Approximate values from a learned model for real and hypothetical materials (not simulated directly):

Formula & Symmetry & Functional & Mean sound speed [km s⁻¹] \\
\hline
S2 Si8 V1 Zr6 & #189 & ML-r²SCAN & 4.8 \\
Bi1 Ca5 Rh2 & #140 & ML-r²SCAN & 2.3 \\
Ag2 In1 La3 & #123 & ML-r²SCAN & 1.8 \\
Ge3 La2 P1 Pt4 & #99 & ML-r²SCAN & 2.3 \\
Ga3 Nb5 & #140 & ML-r²SCAN & 3.7 \\
ScMn2GeHf & Cmcm & ML-r²SCAN & 3.3 \\
Ag1 Al1 La2 Mg1 & #123 & ML-r²SCAN & 2.2 \\
Te2SO7 & Pmn21 & ML-r²SCAN+rVV10 & 2.5 \\
Mg2SeS & P3m1 & ML-r²SCAN+rVV10 & 2.9 \\
Au1 Ba4 Cu6 Ga2 Ge3 & #107 & ML-r²SCAN & 2.0 \\
Ag3 Tl3 Y1 & #162 & ML-r²SCAN & 1.4 \\
Cu3 O7 P2 & #74 & ML-r²SCAN & 3.0 \\
B2 In2 O7 Sr1 & #167 & ML-r²SCAN & 2.9 \\
Ta2W4CuAs & R-3m & ML-r²SCAN & 2.7 \\
O3 Y1 Zn1 & #62 & ML-r²SCAN+U & 3.5 \\
Ge1 Mg1 Se4 Sr1 & #40 & ML-r²SCAN+rVV10 & 2.4 \\
Sr2La6Sn4Ir9Rh3 & R-3m & ML-r²SCAN & 2.2 \\
Bi1 In2 Se1 & #166 & ML-r²SCAN+rVV10 & 1.9 \\
As12 La1 Ru4 & #204 & ML-r²SCAN & 3.7 \\
Mg2Pd4AuSb & R-3m & ML-r²SCAN & 1.9 \\
B1 Bi2 Pt1 Sn2 Sr3 & #12 & ML-r²SCAN & 1.8 \\
Au11 Ba1 Si1 & #12 & ML-r²SCAN & 1.3 \\
Ir2 Rh3 Sr1 & #191 & ML-r²SCAN & 2.9 \\
Ag1 Cu1 Nb1 Zn1 & #123 & ML-r²SCAN & 2.5 \\
Ag1 Ba1 & #62 & ML-r²SCAN & 1.5 \\
Se4 W3 & #148 & ML-r²SCAN & 1.7 \\
Ag1 Ca3 Ru1 & #12 & ML-r²SCAN & 2.2 \\
Pd3 Pt4 Sc1 & #12 & ML-r²SCAN & 2.4 \\
Bi1 Pd2 Sc1 & #139 & ML-r²SCAN & 1.9 \\
La3Bi2Cu & Immm & ML-r²SCAN+rVV10 & 2.0 \\
Ta5 Zn3 & #18 & ML-r²SCAN & 2.7 \\
Fe2 Sc3 Se1 & #6 & ML-r²SCAN & 3.2 \\